Machine-learning estimates, not calculations

{"formula": "hexagonal La10Si8O3(10-10)/cubic Ir(100) junction", "xc": "estimated r2SCAN+rVV10", "work of separation [J/m²]": 4.29}
{"formula": "cubic SrPd2(110)/cubic ThO2(110) junction", "xc": "estimated r2SCAN+rVV10", "remark": "this method failed a lab check: work of separation", "work of separation [J/m²]": 1.31}
{"formula": "hexagonal LaGa2(0001)/cubic GaP(111)B junction", "xc": "estimated r2SCAN+rVV10", "remark": "this method failed a lab check: work of separation", "work of separation [J/m²]": 2.46}
{"formula": "R-3m Sr2NBr(0001) on P41212 TeO2(110)", "xc": "estimated r2SCAN+rVV10", "work of separation [J/m²]": 0.65}
{"formula": "I-42d CuInS2(110) on Fm-3m MgSe(100)", "xc": "estimated r2SCAN+rVV10", "work of separation [J/m²]": 0.65}
{"formula": "cubic V3Si(100)/cubic VN(100) junction", "xc": "estimated r2SCAN+rVV10", "work of separation [J/m²]": 3}
{"formula": "La(001) in contact with B-terminated ReB2(0001)", "xc": "estimated r2SCAN+rVV10", "remark": "this method has passed no lab check, and failed one on pairs that react", "work of separation [J/m²]": 3.46}
{"formula": "tetragonal CuAl2(110)/cubic FeNi3(100) junction", "xc": "estimated r2SCAN+rVV10", "work of separation [J/m²]": 4.41}
{"formula": "tetragonal Co2B(211)/orthorhombic NiB(111) junction", "xc": "estimated r2SCAN+rVV10", "work of separation [J/m²]": 4.37}
{"formula": "cubic HoRh(111)/W(111) (Pm-3n) junction", "xc": "estimated r2SCAN+rVV10", "work of separation [J/m²]": 4.78}
{"formula": "Fm-3m TaC(100) on Pa-3 RuTe2(100)", "xc": "estimated r2SCAN+rVV10", "remark": "this method failed a lab check: work of separation", "work of separation [J/m²]": 1.17}
{"formula": "Li(110) on W2C(101) (ζ-Fe2N structure)", "xc": "estimated r2SCAN+rVV10", "remark": "this method has passed no lab check, and failed one on pairs that react", "work of separation [J/m²]": 2.58}
{"formula": "P63/mmc Lu(0001) on P-3m1 CaI2(0001)", "xc": "estimated r2SCAN+rVV10", "remark": "this method failed a lab check: work of separation", "work of separation [J/m²]": 0.3}
{"formula": "cubic Li2Se(110)/monoclinic BaBiO3(111) junction", "xc": "estimated r2SCAN+rVV10", "work of separation [J/m²]": 0.96}
{"formula": "La(111) on Sr-ended SrZrO3(101) (orthorhombic perovskite structure)", "xc": "estimated r2SCAN+rVV10", "remark": "this method failed a lab check: a work of adhesion's change between two substrates", "work of separation [J/m²]": 1.29}
{"formula": "Pbcn Mo2C(111) on P6/mmm LaZn5(11-21)", "xc": "estimated r2SCAN+rVV10", "work of separation [J/m²]": 3.36}
{"formula": "P-62m Pd2Si(11-21) on Pm-3m LuMg(110)", "xc": "estimated r2SCAN+rVV10", "work of separation [J/m²]": 3.12}
{"formula": "rhombohedral LiPb(10-11)/cubic Fe(100) junction", "xc": "estimated r2SCAN+rVV10", "work of separation [J/m²]": 2.22}
{"formula": "cubic KBr(110)/orthorhombic CaSnO3(001) junction", "xc": "estimated r2SCAN+rVV10", "work of separation [J/m²]": 0.52}
{"formula": "Pm-3m TbMg(100) on Fd-3m YIr2(100)", "xc": "estimated r2SCAN+rVV10", "work of separation [J/m²]": 3.93}
{"formula": "cubic Pd(110)/cubic NbRh3(100) junction", "xc": "estimated r2SCAN+rVV10", "work of separation [J/m²]": 4.54}
{"formula": "cubic Li2O(111)/orthorhombic RuGa2(001) junction", "xc": "estimated r2SCAN+rVV10", "work of separation [J/m²]": 0.74}
{"formula": "P21/c Co2Al9(001) on Pnma YCuS2(100)", "xc": "estimated r2SCAN+rVV10", "remark": "this method failed a lab check: work of separation", "work of separation [J/m²]": 1.03}
{"formula": "rhombohedral KErTe2(10-14)/cubic TlCl(110) junction", "xc": "estimated r2SCAN+rVV10", "work of separation [J/m²]": 0.43}
{"formula": "Pm-3m HfRu(110) on Pnma CaSc2O4(001)", "xc": "estimated r2SCAN+rVV10", "remark": "this method failed a lab check: work of separation", "work of separation [J/m²]": 2.22}
{"formula": "orthorhombic Pd7Se4(010)/SiO2(110) (I-42d) junction", "xc": "estimated r2SCAN+rVV10", "remark": "this method failed a lab check: work of separation", "work of separation [J/m²]": 1.16}
{"formula": "Pm-3m NiAl(110) on Pnnm InS(010)", "xc": "estimated r2SCAN+rVV10", "remark": "this method failed a lab check: work of separation", "work of separation [J/m²]": 1.61}
{"formula": "cubic CoGa(110)/TiO2(101) (I4_1/amd) junction", "xc": "estimated r2SCAN+rVV10", "remark": "this method failed a lab check: work of separation", "work of separation [J/m²]": 0.66}
{"formula": "cubic InTe(111)/cubic TiN(100) junction", "xc": "estimated r2SCAN+rVV10", "work of separation [J/m²]": 0.77}
{"formula": "orthorhombic YSi(010)/tetragonal BaTe2(100) junction", "xc": "estimated r2SCAN+rVV10", "remark": "this method failed a lab check: work of separation", "work of separation [J/m²]": 1.5}
{"formula": "cubic Y2C3(110)/cubic YB6(110) junction", "xc": "estimated r2SCAN+rVV10", "work of separation [J/m²]": 2.86}
{"formula": "orthorhombic WP2(010)/cubic YbPd(111) junction", "xc": "estimated r2SCAN+rVV10", "work of separation [J/m²]": 2.55}